SrLaGa₃O₇ in R3, #146; ML-r2SCAN; optical dielectric constant 3.47
MnGaF6·5H2O in C2; ML-PBEsol+U; optical dielectric constant 2.34
SbOF₃ in P1, #1; ML-HSE06; optical dielectric constant 2.44
HgMgTe2 in I-42d; ML-r2SCAN; electronic contribution to the dielectric constant from r2SCAN 7.64
YMgAlS₄ in P1̄, #2; ML-r2SCAN; electronic contribution to the dielectric constant from r2SCAN 4.99
MgGa₂Se₄ (magnesium gallium selenide) in I4̄, #82; ML-r2SCAN; electronic contribution to the dielectric constant from r2SCAN 5.82
CaH₂P₂O₇ (calcium acid pyrophosphate) in C2/c, #15; ML-r²SCAN and HSE06; optical dielectric constant 2.37
ScHfO₃F in P2₁/c, #14; ML-HSE06; optical dielectric constant 3.79